Rough figures, taken from calculations and perturbed at random

## elemental silicon-I, substitutional sulfur (S_Si)
approximate HSE06 results
double donor level (+2/+1) below Ec: 0.7 eV

## wurtzite GaN [P63mc], Mn on Ga's site next to interstitial F
approximate HSE06 results
remark: Mn_Ga–F_i can rearrange into a lower defect
double donor level (+2/+1) below Ec: 3.26 eV

## m-hafnium(IV) oxide, lanthanum–zirconium defect pair (La_Hf–Zr_Hf)
approximate HSE06 results
acceptor level (0/−1) below Ec: 4.88 eV

## wurtzite aluminium nitride, oxygen–zinc defect pair (O_N–Zn_Al)
approximate HSE06 results
donor level (+1/0) below Ec: 5.61 eV

## zirconium(IV) silicate (ZrSiO4) [I4_1/amd, #141], nitrogen–phosphorus defect pair (N_O–P_Si)
approximate HSE06 results
transition level (0/−2) below Ec: 0.34 eV

## magnesium monoxide (MgO) [Fm-3m, #225], vacancy–vacancy defect pair (V_O–V_O)
approximate HSE06 results
donor level (+1/0) below Ec: 2.35 eV

## ordered Hf0.5Zr0.5O2 [Pc, #7], tungsten–vacancy defect pair (W_Hf–V_O), an ordered alloy
approximate HSE06 results
donor level (+1/0) below Ec: 2.31 eV

## α-Al2O3 [R-3c], C on Al's site next to C on O's site
approximate HSE06 results
remark: C_Al–C_O(+5) may not be converged; the host may rearrange around C_Al–C_O(+4); the host may rearrange around C_Al–C_O(+5); a level of C_Al–C_O may be missing
transition level (+5/+4) below Ec: 6.84 eV

## bixbyite diindium trioxide, silicon–vacancy defect pair (Si_In–V_In)
approximate HSE06 results
remark: the host may rearrange around Si_In–v_In(+3); the host may rearrange around Si_In–v_In(+2)
triple donor level (+3/+2) below Ec: 2.81 eV